Output of a DFT surrogate for real and hypothetical materials (not simulated directly)

[ML-DFT (r2SCAN)] Ba2LiTaNb2O6 (P3m1), (01-11) surface: ionization potential = 2.16 eV
[ML-r2SCAN+U and HSE06] TcMo₇F₃₂ (Pnnm, #58): static k value = 5.33